In place of calculations or measurements, all entries below give a machine-learned model's estimate of what the named method would yield. Some random noise has been added.

Here the interfacial segregation energy for the Na_i defect at the interface of EuSi2 on Ge(110) (remark: an idealized interface) is given by surrogate r2SCAN as -1.9 eV.
Result for Nb at an interstitial site at the amorphous La2O3/Si(001) interface (remark: an idealized interface; a learned potential made the glass), surrogate r2SCAN level, interfacial dopant segregation energy: 0.27 eV.
The dopant segregation energy (positive if the dopant prefers the semiconductor interior to every interface site) for one S atom in place of a host Si atom at the interface that Si(001) forms with ZrGe (remark: an idealized interface), according to surrogate r2SCAN, is about -2.4 eV.
At the surrogate r2SCAN level, the segregation energy per atom (most stable interface position minus a position inside the semiconductor) for an interstitial Mn atom at the interface that SiGe(001) forms with Er (remark: an idealized interface) is about -1.87 eV.
In surrogate r2SCAN, the minimum segregation energy (interface minus semiconductor interior, at the most favourable site) associated with the Nb_i defect where CuZn (relaxed from COD 9008814) meets Ge(001) (remark: an idealized interface) is -2.6 eV.
For the Al interstitial at the plane of contact between Bi and Si(111) (remark: an idealized interface), the segregation energy (negative when the best interface site is more stable than a site inside the semiconductor) expected from surrogate r2SCAN is about -2.0 eV.
We report the surrogate r2SCAN segregation energy per dopant atom for the amorphous Sn0.6Zn0.4O1.6/Si(001) interface with an interstitial Ta atom (remark: an idealized interface; a learned potential made the glass) as about -0.5 eV.
With the surrogate r2SCAN functional, the solute segregation energy (energy with the dopant at its preferred interface site less that with it in the semiconductor) for the Au interstitial placed at the Ta2Co-on-Si(111) interface (remark: an idealized interface) works out to -3.2 eV.
Within surrogate r2SCAN, the interface segregation energy for the amorphous Y0.6B0.4O1.5/Si(001) interface with substitutional Ga (remark: an idealized interface; a learned potential made the glass) comes to 0.0 eV.
Our surrogate r2SCAN estimate of the solute segregation energy (energy with the dopant at its preferred interface site less that with it in the semiconductor) for the ScRh/SiGe(110) interface with one Mo atom in an interstitial position (remark: an idealized interface) is -1.67 eV.
Here the interface segregation energy (lowest-energy interface site minus semiconductor bulk site) for interstitial Nb placed at the Ru-on-Ge(110) interface (remark: an idealized interface) is given by surrogate r2SCAN as -2.62 eV.
Next is one W atom in an interstitial position at the junction of VGe2 and SiGe(110) (remark: an idealized interface), where surrogate r2SCAN puts the energy of segregation (dopant at the optimal interface site minus dopant in the semiconductor) at about -2.4 eV.
If surrogate r2SCAN is used for Pt at an interstitial site at the interface of Si(110) with an overlayer of Ti3Pd5 (relaxed from COD 1522190) (remark: an idealized interface), the resulting segregation energy per atom (most stable interface position minus a position inside the semiconductor) is about -2.0 eV.
In surrogate r2SCAN, the minimum segregation energy (interface minus semiconductor interior, at the most favourable site) associated with S substituting for Si in the interfacial region of W/SiGe(001) (remark: an idealized interface) is -2.43 eV.
The segregation energy per atom (most stable interface position minus a position inside the semiconductor) obtained with surrogate r2SCAN for interstitial W at the Si(110) face beneath a layer of VSi2 (remark: an idealized interface) is -3.3 eV.
When the Zn_Ge substitutional defect located at the Ge(001)/Ca5Ge3 boundary (remark: an idealized interface) is treated with surrogate r2SCAN, the segregation energy (final minus initial energy as the dopant leaves the semiconductor interior for the best interface site) is -1.4 eV.
The bulk-to-interface transfer energy (dopant energy at the best interface site minus that in the semiconductor) for an interface between YAs and SiGe(001) containing Be at a site normally held by Si (remark: an idealized interface), according to surrogate r2SCAN, is about -2.2 eV.
